# Surrogate-model predictions for possibly hypothetical materials (not first-principles results)

| crystal | space group | method | m_h [m_0] |
|---|---|---|---|
| orthorhombic ReSbOF10 | Cmmm, No. 65 | ML-r2SCAN+rVV10 | 22.0 |
| tetragonal Li2CaPbSe4 | I-42m, No. 121 | ML-DFT-r2SCAN | 1.02 |
| orthorhombic SiAs2O5 | Pmm2, No. 25 | ML-DFT-r2SCAN | 1.80 |
| monoclinic BaIn2O4 | P2_1/m, No. 11 | ML-DFT-r2SCAN | 2.57 |